These calculated values have been blurred a little, so none is exact

Formula & Space group & Case & Method & Remark & Result \\
\hline
InGaZnO4 & P2/m & nearest-neighbour configuration of a single Si atom replacing Ga and the N_O substitutional defect, an ordered alloy & approximate HSE06 & the host may rearrange around N_O(+2) & binding energy of the +3 complex -0.14 eV \\
monoclinic HfO2 & P21/c & nearest-neighbor pair of substitutional strontium on the hafnium sublattice and silicon on the hafnium site & approximate HSE06 & the host may rearrange around Si_Hf–Sr_Hf(+1); a lower state of Si_Hf–Sr_Hf(+1) may be missing; the host may rearrange around Si_Hf–Sr_Hf(0) & +1/0 level relative to the VBM 0.7 eV \\
α-Al2O3 & - & Ca on the Al sublattice as a nearest neighbour of an interstitial H atom & approximate HSE06 & - & binding energy when E_F lies at the valence band's top 0.16 eV \\
4H-SiC & P63mc & P on Si's site next to vanadium (V, which isn't a vacancy) on Si's site & approximate hybrid DFT (HSE06) & - & ε(0/+1) − Ev 1.61 eV \\
hexagonal GaN & - & Mn on Ga's site next to a vacancy of N & approximate HSE06 & - & binding energy of the complex formed via Mn_Ga(-1) + v_N(+1) → Mn_Ga–v_N(0) 1.22 eV \\
C & Fd-3m & Al occupying one C site with one Be atom in place of a host C atom as its nearest neighbour & approximate HSE06 & - & 0/-1 level relative to the VBM 1.1 eV \\
diamond cubic Si & - & Bi_Si substitution paired with tellurium at a silicon site & approximate HSE06 & - & complex binding energy, Bi_Si(+1) + Te_Si(0) → Bi_Si–Te_Si(+1) 0.81 eV \\
BN & F-43m & 1NN complex of the V_N defect with interstitial H & approximate HSE06 & v_N–H_i can rearrange into a lower defect; v_N can rearrange into a lower defect & binding energy with pair and constituents neutral 4.77 eV \\
bixbyite In2O3 & - & nearest-neighbor pair of a W atom occupying an In site and a C atom occupying an O site & approximate HSE06 & a level of C_O–W_In may be missing & (+3/+1) level measured from the valence band maximum 1.42 eV \\
monoclinic Ga2O3 & - & V_O defect with the Ga vacancy as its nearest neighbour & approximate HSE06 & v_Ga–v_O can rearrange into a lower defect; at or just beyond a band edge in HSE06 & location of ε(-1/-3) above the valence band edge 3.37 eV \\
low quartz (SiO2) & - & gallium substituting for silicon & approximate HSE06 & - & thermodynamic charge transition level (0/-1) from the valence band 1.34 eV \\